# Predictions of a model fitted to DFT (not first-principles results)

Within ML-r2SCAN meta-GGA, the Ca_La–La_Ca double antisite in CaLaPd4Sn2 (P-6m2) (charge: 0) is found to have a close anti-site pair energy of 0.05 eV.

Within ML-r2SCAN meta-GGA, Nb as a dilute alloying solute in Ba (Fd-3m) is found to have an E_sol relative to the pure solute element of 1.90 eV.

a Mn3Hf/a-ZrO2 stack was studied in ML-r2SCAN meta-GGA (remark: a learned potential made the glass; this method failed a lab check), where its effective gate work function φm,eff equals 3.88 eV.

a C2/c PrNbO4(22-1)/I-42d CuInS2(101) junction was studied in ML-r²SCAN+rVV10 with HSE06 band edges (remark: 4f levels left out), where its valence-band edge of PrNbO4 above that of CuInS2 equals -2.78 eV.

Zr3AsP4Pb6S21 (C2/m) was studied in ML-r²SCAN+rVV10, where its modulus of elasticity in shear equals 14.7 GPa.

amorphous Ga oxynitride with 19% N was studied in ML-r²SCAN+rVV10 (remark: a learned potential made the glass), where its mass density equals 5.27 g/cm³.

Pd2P (P-62m) was studied in ML-r2SCAN meta-GGA (remark: without LO-TO splitting), where its highest optical phonon frequency at Γ equals 350 cm-1.

Within ML-HSE06 hybrid DFT, a-Si4As (remark: a learned potential made the glass) is found to have an estimated gap without tail states of 2.03 eV.